Machine-learning estimates, not calculations

ML-predicted r2SCAN+rVV10 gives the Co (0001)–ZnAl2O4 (001) interface (remark: this method failed a lab check: a work of adhesion's change between two substrates) a work of separation (WoS) of 1.25 J/m².
ML-predicted r2SCAN+rVV10 gives Fm-3m LiI(100) on I-42d AgGaS2(101) a work of interfacial separation of 0.34 J/m².
ML-predicted r2SCAN+rVV10 predicts that a film of orthorhombic YGe3 (001) on hexagonal WC (10-11) has a work of interfacial separation of 3.03 J/m².
ML-predicted r2SCAN+rVV10 gives a film of L12 Ni3Si (100) on tetragonal ZnGa2Se4 (100) (remark: this method failed a lab check: work of separation) a work of interfacial separation of 2 J/m².